Machine-learning estimates for real and hypothetical materials.

- CrSeI (space group P3m1, trigonal): ML-r2SCAN+rVV10 hole effective mass m$_{h}$* 1.08 m₀
- C2H6ClCuN7 (space group P21/c): ML-r2SCAN+rVV10 hole effective mass m$_{h}$* 11.0 m₀
- CaSnCeF6 (space group P-31c): ML-r2SCAN+U hole effective mass m$_{h}$* 31.6 m₀
- ordered RbBr$_{0.2}$Cl$_{0.8}$ (space group R-3m, rhombohedral): ML-r2SCAN+rVV10 hole effective mass m$_{h}$* 4.6 m₀
- B$_{13}$H$_{10}$BrN$_{3}$O$_{3}$ (space group P-1, triclinic): ML-r2SCAN+rVV10 hole effective mass m$_{h}$* 9.0 m₀
- Sr$_{2}$AlMoO$_{6}$ (space group P2$_{1}$/c, monoclinic): ML-r2SCAN hole effective mass m$_{h}$* 3.9 m₀
- CoGa$_{2}$SiN$_{4}$ (space group Pmn2$_{1}$, orthorhombic), carriers: holes: ML-HSE06 with spin-orbit coupling where it matters, averaged at 300 K, over all directions HSE06 mean hole effective mass m$_{h}$* 3.23 m₀
- Ca$_{2}$TeO$_{5}$ (space group C2/c, monoclinic): ML-r2SCAN hole effective mass m$_{h}$* 3.6 m₀
- Li3Zr2Hg3As3Se5S12 (space group P-1): ML-r2SCAN+rVV10 hole effective mass m$_{h}$* 2.02 m₀
- Ba4Mg9MoO16 (space group I41/a): ML-r2SCAN hole effective mass m$_{h}$* 4.4 m₀
- CaHfSi$_{2}$O$_{7}$ (space group C2, monoclinic): ML-r2SCAN hole effective mass m$_{h}$* 3.04 m₀
- RbSbO$_{2}$ (space group C2/c, monoclinic): ML-r2SCAN hole effective mass m$_{h}$* 2.33 m₀
- SrHgOSe (space group Cmc21): ML-r2SCAN hole effective mass m$_{h}$* 0.91 m₀
- C8H6O2 (space group P21/c): ML-r2SCAN hole effective mass m$_{h}$* 5.0 m₀
- SrScO$_{3}$ (space group P2$_{1}$/c, monoclinic): ML-r2SCAN hole effective mass m$_{h}$* 4.2 m₀
- C$_{6}$H$_{5}$O$_{3}$PSn (space group Cc, monoclinic): ML-r2SCAN+rVV10 hole effective mass m$_{h}$* 5.8 m₀
- HgCa$_{2}$O$_{2}$S (space group P2$_{1}$/m, monoclinic): ML-r2SCAN+rVV10 hole effective mass m$_{h}$* 1.65 m₀
- KLi$_{2}$CaMn$_{3}$Cl$_{12}$ (space group Cm, monoclinic): ML-r2SCAN+U+rVV10 hole effective mass m$_{h}$* 4.9 m₀
- Na$_{2}$AgPSe$_{4}$ (space group I-4, tetragonal): ML-r2SCAN+rVV10 hole effective mass m$_{h}$* 1.05 m₀
- Ge$_{2}$TeAt$_{2}$ (space group R-3m, rhombohedral): ML-r2SCAN+rVV10 hole effective mass m$_{h}$* 0.35 m₀
- AgZn2F5 (space group C2/m): ML-r2SCAN hole effective mass m$_{h}$* 6.5 m₀
- Ba(O$_{2}$)$_{2}$ (space group C2/c, monoclinic): ML-HSE06 hole effective mass m$_{h}$* 3.4 m₀
- CsAlAs (space group Pc, monoclinic): ML-r2SCAN+rVV10 hole effective mass m$_{h}$* 0.91 m₀
- Sr$_{2}$MgAsP (space group C2/m, monoclinic), carriers: holes: ML-HSE06 with spin-orbit coupling where it matters, averaged at 300 K, over all directions HSE06 mean hole effective mass m$_{h}$* 0.81 m₀
- Cs$_{4}$PIrS$_{9}$ (space group P-1, triclinic): ML-r2SCAN+rVV10 hole effective mass m$_{h}$* 8.3 m₀
- ScCr4Fe3H8O16 (space group Pmm2): ML-r2SCAN+rVV10 hole effective mass m$_{h}$* 7.7 m₀
- RbKAuSb (space group C2/m, monoclinic): ML-r2SCAN+rVV10 hole effective mass m$_{h}$* 2.00 m₀
- DyY$_{3}$Fe$_{4}$O$_{12}$ (space group Pm, monoclinic): ML-r2SCAN+U hole effective mass m$_{h}$* 2.17 m₀
- Cs3Li2CeCl9 (space group P-3m1): ML-r2SCAN+rVV10 hole effective mass m$_{h}$* 2.98 m₀
- ordered Ba$_{0.75}$Sr$_{0.25}$Sn$_{2}$Te$_{0.75}$Se$_{2.25}$ (space group Immm, orthorhombic): ML-r2SCAN+rVV10 hole effective mass m$_{h}$* 0.216 m₀
- C$_{18}$H$_{12}$ClNO$_{3}$ (space group P1, triclinic): ML-r2SCAN+rVV10 hole effective mass m$_{h}$* 9.3 m₀
- FrRb$_{4}$Au$_{5}$ (space group P4/mmm, tetragonal): ML-r2SCAN hole effective mass m$_{h}$* 0.259 m₀